Formula; Method; Interfacial energy γ [J m⁻²]
Ti5Ge3/6H-SiC(000-1) stack; ML-r²SCAN; 1.95